Output of a DFT surrogate for real and hypothetical materials (not simulated directly).

| Compound | Space group | System | Functional | Remark | Result |
|---|---|---|---|---|---|
| SnP3NO8 | C2/c | - | ML-r2SCAN | - | high-frequency dielectric constant ε_∞ (r2SCAN) 2.76 |
| HfAl2 | Fd-3m | - | ML-r2SCAN | - | Drude plasma energy ħΩ_p 2.25 eV |
| interface of Sr0.5Pb0.5Zr0.75Ti0.25O3 with Ba0.5Pb0.5Zr0.75Hf0.25O3, strained to LaInO3 (001) | - | - | an ML model of a dielectric-dependent hybrid+SOC | this method failed a lab check | VBM of Sr0.5Pb0.5Zr0.75Ti0.25O3 relative to Ba0.5Pb0.5Zr0.75Hf0.25O3 0.30 eV |
| non-crystalline Al0.48B0.39La0.13O1.5 | - | - | ML-r²SCAN+rVV10 | a learned potential made the glass | per-atom formation energy -3.07 eV per atom |
| Y2SiO5 (10-1) (C2/c) grown on Cu2GeSe3 (010) (Cc) | - | - | ML-r²SCAN+rVV10 with HSE06 band edges | - | VBM of Y2SiO5 relative to Cu2GeSe3 -3.49 eV |
| Cs2CaZr3Si2O12 (100) | I-4m2 | from the bulk band edges | ML-r2SCAN | - | E_vac − E_VBM 6.10 eV |
| AgZn2AlS4 | P-3m1 | - | ML-G0W0 with spin-orbit coupling | - | estimated band gap 2.36 eV |
| interface between crystalline TiZrC2 and amorphous ZrO2, interfacial oxygen 4.5 nm⁻² | - | - | ML-r2SCAN | a learned potential made the glass; this method failed a lab check | gate electrode EWF 3.52 eV |